Estimates, from a fitted model

For each compound: ML-estimated volume per atom [Å^3]; ML-estimated thermal conductivity [W/m·K]
Cs6As2Se3S5 = 36.5 0.59
MnCa6 = 39.4 24.2
GdTeBi = 29.7 11.4
Co3CeGe3 = 15.71 12.4
Cd(NbO3)2 = 12.17 2.70
TlSbSeO4F2 = 16.42 1.12
YbHf2N3 = 12.33 24.5
CsCu2H2C3Br3O = 21.0 0.93
ZnBiRbSe3 = 29.7 0.53
Hf3Dy2Si4 = 19.05 15.1
FeMgSrF7 (P2_1/c, No. 14) = 13.18 2.44
KSi3HS2O4F6 = 15.83 1.42
AlBI6 = 40.6 1.03
NiP4 (C2/c) = 15.66 13.1
Co2HgO3 = 11.76 4.18
Ca2Er2Si4CO16 = 12.39 2.08
Ni2Sr5Cl4O2 = 22.8 1.17
FeYb = 21.3 10.7
C2H7O5NS = 9.25 1.03
ZnH8Mo2N2O8 = 10.70 1.65
Au3Sr5F19 = 15.70 1.24
FeMnO2 = 10.83 5.2
TePH9C3OBr4 = 16.04 0.96
TaCs3HOF7 = 19.22 0.58